Q: What does ML-r2SCAN give for La3Ni2Ag4 [C2/m]?
A: The E_f is -0.2 eV per atom.

Task: estimate the ML-r2SCAN result for C2 In1 N2 Sb2 Sc8 Sn1 [#99].
Answer: E_f -1.1 eV per atom

Q: What does ML-r2SCAN give for Ga2 Mg9 P8 [#9]?
A: The E_f is -0.7 eV per atom.

Task: estimate the ML-r2SCAN result for Ni1 S4 Y5 [#87].
Answer: E_f -1.9 eV per atom

Q: What does ML-r²SCAN+U give for F6 Mg1 Ni1 Zn1 [#163]?
A: The E_f is -2.9 eV per atom.

Task: estimate the ML-r²SCAN+rVV10 result for HgAl2Ge2Si4Se2 [P-3m1].
Answer: E_f -0.3 eV per atom

Task: estimate the ML-r2SCAN result for MgTiPbSe5 [P1].
Answer: E_f -1.0 eV per atom

Task: estimate the ML-r2SCAN result for C3 Mo1 Nb4 Re2 [#123].
Answer: E_f -0.4 eV per atom